Predictions of a model fitted to DFT for possibly hypothetical materials (not calculations)

ML-r2SCAN and r2SCAN+rVV10 run on HgLiRbSe2 [I-4m2, No. 119] finished: static dielectric constant = 13.9
ML-HSE06 run on (010)-oriented Ag4Mg3HfCs2Ge2S12 surface [P21, No. 4], from the bulk band edges finished: ionization energy = 6.08 eV
ML-r2SCAN run on Al6Ge4O15 [R3, No. 146] finished: static dielectric constant = 8.3
an ML model of a dielectric-dependent hybrid with spin–orbit coupling run on LaAl0.25Sc0.75O3/NaTaO3 on SrTiO3(001) (remark: this method failed a lab check) finished: electron barrier from the first layer into the second = -2.27 eV
ML-r2SCAN+D3 run on amorphous Si9Se91 (remark: a learned potential made the glass) finished: formation energy = -0.04 eV/atom
ML-r2SCAN with hybrid band edges run on a-Mg0.6La0.4O1.2/InGaAs2 (remark: a learned potential made the glass; this method failed a lab check) finished: electron barrier = 2.64 eV
ML-HSE06 run on Sn5Te6 [R-3m, No. 166] finished: predicted band gap = 0.00 eV
ML-r2SCAN run on Hf2NiSrN4 [Cmcm, No. 63] finished: formation energy = -1.36 eV/atom